| Compound | Symmetry | Method | ε″ (interband, 1.5 eV) |
|---|---|---|---|
| Al3Ir2Ga9 | Immm | ML-r2SCAN | 36 |
| CaZnGa6 | P4/mmm | ML-r2SCAN | 29 |
| NbCo2Rh | P4/mmm | ML-r2SCAN | 36 |
| Ti2CuTe2 | C2/m | ML-r2SCAN | 14 |
| Sr2NiHgSn4 | Cm | ML-r2SCAN | 20 |
| Ba2Pd6SiP | I4/m | ML-r2SCAN | 15 |
| Pr2Rh3PdN4 | P-4m2 | ML-r2SCAN | 17 |
| ScZr2Pd | Cmcm | ML-r2SCAN | 32 |
| Sc10Ti2Si7Ge3 | P-3m1 | ML-r2SCAN | 22 |
| BaMgNi2Ga | I-4m2 | ML-r2SCAN | 21 |
| ScMn4Si2 | P42/mnm | ML-r2SCAN | 25 |
| BaSb3 | C2/m | ML-r2SCAN+rVV10 | 11 |
| YGa2HfN4 | P2/m | ML-r2SCAN | 1.6 |
| Ca2Ir2Pd | I-42m | ML-r2SCAN | 17 |
| La2NdSc6Al2PtAu12 | P-3m1 | ML-r2SCAN | 21 |
| Ce3Ni10Ir23Au6 | Cmcm | ML-r2SCAN | 45 |
| Y3RuGe2 | P4/mmm | ML-r2SCAN | 29 |
| YZn6Mg | P-6m2 | ML-r2SCAN | 35 |
| Sc8Te4Ti3O | R-3m | ML-r2SCAN | 17 |
| Sc2Ni3Ge | P63/mmc | ML-r2SCAN | 29 |
| TiFIrAg | I-4m2 | ML-r2SCAN | 16 |
| Pd2CrIn | P4/mmm | ML-r2SCAN | 26 |
| PuIr2 | Fd-3m | ML-r2SCAN | 46 |
| Ca3PdPt8Rh2Au14 | R3m | ML-r2SCAN+rVV10 | 27 |
| In2Cr2F7 | Cmmm | ML-r2SCAN+U | 0.27 |
| NaBaSi4 | P-3m1 | ML-r2SCAN | 7 |
| Mg4Co2In5 | P2/m | ML-r2SCAN | 37 |
| Pu2AlTe | P4/mmm | ML-r2SCAN+rVV10 | 20 |
| Ca2NiRh3As4 | Cm | ML-r2SCAN | 18 |
| LaPtGaN | P4/nmm | ML-r2SCAN | 5.7 |
| GaCoRh6 | P4/mmm | ML-r2SCAN | 52 |
| La3Rh4Al | P4/mmm | ML-r2SCAN | 24 |